Note: every value here is a machine-learned estimate of the named method's result; none was calculated or measured. Some random noise has been added.

The full dissociation energy (cost of separating the cluster into a vacancy and individual dopants, all neutral) that estimated HSE06 assigns to a vacant site bordered by two Mg and two In in substitutional positions in silicon is about 6.7 eV.
The estimated HSE06 result for the pair binding energy of B occupying one Ge site in the first coordination shell of a single La atom replacing Ge in SiGe, ordered as zinc blende (the real alloy is random) (remark: all defects neutral) is 0.57 eV.
We consider substitutional Sc on the La site immediately neighbouring the V_La defect in hexagonal La2O3 (remark: all defects neutral), for which the estimated HSE06 pair binding energy is 0.0 eV.
Modelling a single S interstitial located at the Si(001)/Pt3Sn boundary (remark: an idealized interface) with estimated r2SCAN, one finds that the segregation energy per dopant atom is about -1.9 eV.
Using estimated HSE06, we find that the neutral-pair binding energy for the first-neighbour pair formed by the Ca-on-Si substitution and interstitial O in silicon is 1.4 eV.
The estimated r2SCAN functional places the relaxed film-substrate work of separation for Al3Sc(111)/Zr-ended ZrB2(0001) (aluminium diboride structure) with O at 4.4 atoms per nm² between film and substrate (remark: not checked against measurements) at 2.1 J/m2.
The short answer is that the estimated r2SCAN relaxed work of adhesion for an overlayer of Sr(111) on N-ended ε-Fe2N-type Ta2N(-12-11) with an amount of F equivalent to 1.57 ML at the buried interface (remark: not checked against measurements) is 0.98 J/m².
In the case of an interface holding C at 1/2 monolayer coverage between Ir(001) and Li2CO3(001) (zabuyelite structure) (remark: this method failed a lab check: a work of adhesion's change between two substrates), the relaxed adhesion energy (work per area to split the interface, minimized over which surface keeps the impurity) from estimated r2SCAN+rVV10 is about 0.46 J/m².
This section concerns C at an interstitial site in the interfacial region of Tl (hcp)/Si(001) (remark: an idealized interface), whose interface segregation energy (referenced to the dopant inside the semiconductor, negative if the best interface site attracts it) in estimated r2SCAN is about -1.7 eV.
Question: For the Ru(0001)/MoO3(100) (molybdite structure) interface with 5.2 atoms of C per square nanometre (remark: not checked against measurements), what is the interfacial work of separation (both surfaces relaxed, impurity retained by the one that binds it more strongly) in estimated r2SCAN? Answer: about 0.6 J/m².
We consider Nb(110) on tetragonal zirconia-type ZrO2(101) with F at an areal density of 4.4 nm^-2 where the two meet (remark: this method failed a lab check: a work of adhesion's change between two substrates), for which the estimated r2SCAN+rVV10 work of separation (relaxed, with the impurity staying on whichever surface gives the lower energy) is about 1.2 J/m2.
With exchange and correlation described by estimated r2SCAN, the relaxed work of adhesion for RuAl(110)/Re-ended ReB2(0001) (rhenium diboride structure) with S at 9.8 atoms per nm² between film and substrate (remark: not checked against measurements) is 1.3 J/m².
Evaluating the relaxed adhesion energy (work per area to split the interface, minimized over which surface keeps the impurity) for Ni(001) on baddeleyite-type HfO2(001) with Zr impurities at 7.6e14 cm⁻² between them (remark: this method failed a lab check: a work of adhesion's change between two substrates) with estimated r2SCAN+rVV10 gives about 3.4 J/m2.
When the Co interstitial at the plane of contact between WC and Si(001) (remark: an idealized interface) is treated with estimated r2SCAN, the dopant segregation energy (positive if the dopant prefers the semiconductor interior to every interface site) is about -1.8 eV.
For a system consisting of N at an interstitial site in the interfacial region of Cu/Ge(110) (remark: an idealized interface), the estimated r2SCAN interface segregation energy (lowest-energy interface site minus semiconductor bulk site) is -1.5 eV.
Evaluating the pair stabilization energy (energy saved by combining two neutral defects into a neutral complex) for a single Sb atom replacing Ge with an interstitial Ru atom as its nearest neighbour in germanium with estimated HSE06 gives about 0.6 eV.
Estimated HSE06 | vanadium on the Ge sublattice as a nearest neighbour of a single B interstitial in SiGe, ordered as zinc blende (the real alloy is random) | pair dissociation energy (energy needed to split the neutral pair into isolated neutral defects) | 2.05 eV
The value we adopt for the estimated r2SCAN+rVV10 work of separation after relaxation of the W(110)/LaAlO3(11-20) (rhombohedral perovskite structure) stack with 13.6 P atoms per square nanometre between the layers (remark: this method failed a lab check: a work of adhesion's change between two substrates) is about 0.7 J/m².
